These calculated values have been blurred a little, so none is exact

Interstitial Zn diffusion in corundum Al₂O₃ (space group R3̄c) (2+ charge state) was studied in approximate r2SCAN, where its migration barrier (in all three dimensions) equals 2 eV.
Within approximate HSE06, Pd migration by the interstitial mechanism in GeO2 (space group P3121) (α-quartz, charge +2) is found to have a migration barrier (along [0 0 1]) of 1.05 eV.
Interstitial Zr diffusion in zinc-blende ZnSe (space group F4̄3m) (2+ charge state, unpaired electrons: 2) was studied in approximate r2SCAN (remark: The search reached its limit of time before it had tried every likely hop, so a lower path is likelier than usual; If the spin changes on the way, to 0 unpaired electrons, the barrier in r2SCAN could be as low as 0.74 eV; If the spin changes on the way, to 0 unpaired electrons, the barrier in HSE06 could be as low as 0.90 eV), where its migration barrier (in all three dimensions) equals 1.01 eV.
Within approximate r2SCAN, interstitial Cu diffusion in tetragonal SrTiO₃ (space group I4/mcm) (2+ charge state, unpaired electrons: 1) is found to have a migration barrier (in all three dimensions) of 1.88 eV.